ML estimates for possibly hypothetical materials (not simulated directly):

- K₃Cs₅I₈ (R-3m), neutral vacant iodine site, I-rich: ML-r²SCAN+rVV10 formation energy E_f 3.8 eV
- MgCdGe₂Sb₄ (I4/mcm): ML-r2SCAN compression modulus 43 GPa
- Ru₁₁Nb₄MnSc₅La (R-3m), diffusion of interstitial ruthenium, path: the easiest: ML-r²SCAN on a learned potential's paths migration barrier Em 0.5 eV
- FrRb2Au3P2 (P2/m): ML-r2SCAN high-frequency dielectric constant ε∞ (r2SCAN) 6.7
- TbHg(110) [Pm-3m] covered by YSi₂(10-10) [P6/mmm]: ML-r²SCAN+rVV10 (remark: this method failed a lab check) work of separation 2.2 J m⁻²
- Zr₃Mg/a-HfO₂ interface: ML-r2SCAN (remark: a learned potential made the glass; this method failed a lab check) gate electrode EWF 3.4 eV
- Rh(111)/zircon-type ZrSiO₄(100): ML-r²SCAN+rVV10 with HSE06 band edges Schottky barrier height for electrons 2.5 eV
- CrZr₄N₄ (I4/m): ML-r²SCAN, quasi-harmonic to first order direction-averaged linear expansion coefficient αL(300 K) computed with the r2SCAN functional 6 ppm/°C